Estimated by a model fitted to DFT

{"formula": "CuAu-I-type MnPt(001)/tetragonal SrO2(001) interface", "xc": "ML-estimated r2SCAN+rVV10", "remark": "this method failed a lab check: work of separation", "work of separation (WoS) [J/m²]": 3.6}
{"formula": "face-centered cubic Ac(100)/orthorhombic Cr3C2(001) interface", "xc": "ML-estimated r2SCAN+rVV10", "work of separation (WoS) [J/m²]": 2.8}
{"formula": "D03 LaMg3(100)/rhombohedral HgIn(11-20) interface", "xc": "ML-estimated r2SCAN+rVV10", "work of separation (WoS) [J/m²]": 1.9}
{"formula": "cubic FeNi3(111)/SiO2(101) [I-42d] interface", "xc": "ML-estimated r2SCAN+rVV10", "remark": "this method failed a lab check: work of separation", "work of separation (WoS) [J/m²]": 2.2}
{"formula": "P63/mmc C(0001) on R-3m RbNdSe2(10-11)", "xc": "ML-estimated r2SCAN+rVV10", "remark": "this method failed a lab check: work of separation", "work of separation (WoS) [J/m²]": 0.2}
{"formula": "α-Ta(110)/cubic Bi4Si3O12(110) interface", "xc": "ML-estimated r2SCAN+rVV10", "remark": "this method failed a lab check: work of separation", "work of separation (WoS) [J/m²]": 2.9}
{"formula": "I4/mcm Ta2Si(211) on Fm-3m Cu(100)", "xc": "ML-estimated r2SCAN+rVV10", "work of separation (WoS) [J/m²]": 3.9}
{"formula": "Ir(001)/α-MoB-type MoB(110) interface", "xc": "ML-estimated r2SCAN+rVV10", "remark": "this method has passed no lab check, and failed one on pairs that react", "interfacial cleavage energy [J/m²]": 5.2}
{"formula": "β-Li3Sb(110)/orthorhombic InS(100) interface", "xc": "ML-estimated r2SCAN+rVV10", "work of separation (WoS) [J/m²]": 0.8}
{"formula": "Hf(0001)/C40-type TaSi2(0001) interface", "xc": "ML-estimated r2SCAN+rVV10", "remark": "this method has passed no lab check, and failed one on pairs that react", "interfacial cleavage energy [J/m²]": 4.5}
{"formula": "Im-3m Nb(100) on Pnnm CaCl2(100)", "xc": "ML-estimated r2SCAN+rVV10", "remark": "this method failed a lab check: work of separation", "work of separation (WoS) [J/m²]": 0.6}
{"formula": "Fe(110)/wurtzite-type GaN(11−20) interface", "xc": "ML-estimated r2SCAN+rVV10", "remark": "this method failed its lab check", "interfacial cleavage energy [J/m²]": 2.6}
{"formula": "cubic LaTe(100)/cubic TbNiSb(100) interface", "xc": "ML-estimated r2SCAN+rVV10", "remark": "this method failed a lab check: work of separation", "work of separation (WoS) [J/m²]": 1.6}
{"formula": "hexagonal BN(0001)/orthorhombic Sn2S3(001) interface", "xc": "ML-estimated r2SCAN+rVV10", "work of separation (WoS) [J/m²]": 0.2}
{"formula": "Li(110)/β-NaFeO2-type MgSiN2(100) interface", "xc": "ML-estimated r2SCAN+rVV10", "remark": "this method failed its lab check", "interfacial cleavage energy [J/m²]": 1.7}
{"formula": "hexagonal TiB2(0001)/monoclinic InTaO4(110) interface", "xc": "ML-estimated r2SCAN+rVV10", "remark": "this method failed a lab check: work of separation", "work of separation (WoS) [J/m²]": 3.4}